Surrogate-model predictions

crystal, space group, case, functional, result
h-BN, P63/mmc, single C atom replacing B next to Sn substituting for B, surrogate HSE06, binding energy for E_F pinned at the valence band's top -0.62 eV
polar orthorhombic HfO2, -, Li at a site normally held by Hf immediately neighbouring substitutional In on the Hf site, ML-HSE06, binding energy (positive if they attract) (In_Hf(-1) + Li_Hf(0) → In_Hf–Li_Hf(-1)) 0.55 eV
α-GaN, -, nearest-neighbor pair of a N vacancy and Cl in place of one N atom, estimated HSE06, defect-pair binding energy for Cl_N(+2) + v_N(0) → Cl_N–v_N(+2) 0.54 eV
theta-Al₂O₃, -, pair made of vanadium in an interstitial position and Zr replacing Al, ML-DFT-HSE06, Eb (> 0 is attractive) for Zr_Al• + vanadiumᵢ• -> (Zr_Al-vanadiumᵢ)•• -0.26 eV
anatase TiO2, I41/amd, first-neighbour pair formed by Cl substituting for O and a single Si atom replacing O, estimated HSE06, Fermi-level-dependent binding energy at the conduction band's bottom 0.34 eV
4H-SiC, P63mc, interstitial Cl beside Mg on the Si site, ML-HSE06, binding energy of the complex formed via Mg_Si(0) + Cl_i(+1) → Mg_Si–Cl_i(+1) 1.4 eV
monoclinic Ga2O3, -, Na on Ga's site next to S on O's site, surrogate HSE06, fixed-charge binding energy for Na_Ga(0) + S_O(+4) → Na_Ga–S_O(+4) 5.15 eV
"crystalline InGaZnO4, with Ga and Zn ordered in rows", -, substitutional Sr on the In site adjacent to one Te atom in place of a host O atom, surrogate HSE06, binding energy (positive if they attract) (between neutral defects) 1.38 eV